Estimated by a model fitted to DFT

I4/mmm HfH2(101) on P63mc BeO(10-10) by estimated r2SCAN+rVV10 (remark: this method failed a lab check: work of separation) => work of separation 0.8 J/m²
P6<sub>3</sub>/mmc Ho(10-10) on top of C2/c Pd<sub>5</sub>B<sub>2</sub>(100) by estimated r2SCAN+rVV10 => work of separation 3.9 J/m²